Values estimated by a neural network for known or invented materials (not simulated directly):

NdMnC2 [Cc, No. 9], (010)-oriented surface by ML-RPBE => DFT (RPBE) adsorption energy for N* -0.8 eV
Hf2Sc2Co2In5 [P2/m, No. 10], (10-1)-oriented surface by an ML model of the study of adsorption in HSE06 (starting from r²SCAN's structures) => adsorption energy E_ads of C at the HSE06 level 2.5 eV
La2MnSbO7 [Imma, No. 74], (101)-oriented surface by an ML model of the study of adsorption in HSE06 (starting from r²SCAN's structures) => ΔE_ads(CO) at the HSE06 level -0.6 eV
Zr3Pb2N2 [R-3m], (0001) surface by ML-RPBE => DFT (RPBE) adsorption energy for H* 0.3 eV
Hf5Mg21In9H18 [P4/mmm, No. 123], (113)-oriented surface by ML-BEEF-vdW, on RPBE's structures => BEEF-vdW-computed energy of adsorption for CH3 0.4 eV
MnAu6Al [Fmmm, No. 69], (110)-oriented surface by ML-RPBE => DFT (RPBE) adsorption energy for N* 1.3 eV
Ga8Al7Ge2PAs14 [Fmm2], (100) surface by ML-RPBE => DFT (RPBE) adsorption energy for N* 0.5 eV
SrLa2ZnO5 [I4/mcm], (211) surface by an ML model of the study of adsorption in HSE06+D4 (starting from r²SCAN's structures) => fluorine adsorption energy E_ads at the HSE06-D4 level -0.2 eV